Read every value below as a machine-learned estimate of what the stated method would give, not as a calculation or measurement. Some random noise has been added.

Property: neutral binding energy (referenced to the two isolated neutral defects, positive if pairing is favoured); system: an added vanadium atom on top of the layer directly beside substitutional Si on the Se site in monolayer WSe2; estimated HSE06 value: 1.6 eV.
For the binding energy (separated minus paired, all defects neutral) for Nb substituting for Zn as a nearest neighbour of Cr occupying one In site in crystalline InGaZnO4, with Ga and Zn ordered in rows, the estimated HSE06 value is -0.3 eV.
The estimated HSE06 prediction for the neutral-state binding energy of a pair of adjacent defects in ZnSe comprising C occupying one Se site and interstitial Hf is about 4.6 eV.
For a defect pair in Si2N2O with Zr substituting for N next to H at an interstitial site (remark: all defects neutral), the estimated HSE06 pairwise binding energy is 4.1 eV.
Estimated HSE06 predicts the pair dissociation energy (energy needed to split the neutral pair into isolated neutral defects) for the nearest-neighbour configuration of one Co atom in an interstitial position and Au substituting for Al in α-Al2O3 to be about 6.6 eV.
Based on estimated HSE06, the binding energy for the Sc_In substitutional defect directly beside one N atom in an interstitial position in InP (F-43m) (remark: all defects neutral) is estimated at about 1.46 eV.
Going by estimated HSE06, the binding energy (drop in energy from two distant neutral defects to one neutral pair) for the nearest-neighbour configuration of one Sc atom in place of a host Al atom and one Nb atom in an interstitial position in LaAlO3 should be about 0.7 eV.
Estimated HSE06 puts the binding energy (separated minus paired, all defects neutral) for the C_O substitutional defect directly beside interstitial Zn in SnO2 (P42/mnm) at 2.06 eV.
Applied to the Si-on-Hf substitution as a nearest neighbour of the Ga_Hf substitutional defect in Hf0.5Zr0.5O2 in hafnia's polar orthorhombic form, with Hf and Zr in alternate (001) planes, estimated HSE06 gives the neutral-pair binding energy (positive when the pair is more stable than its separate neutral parts) as about 1.00 eV.
Next is the first-neighbour pair formed by an extra Cl atom between lattice sites and Cl at an interstitial site in GaN, where estimated HSE06 puts the pair binding energy (neutral charge states, negative if unbound) at 0.9 eV.
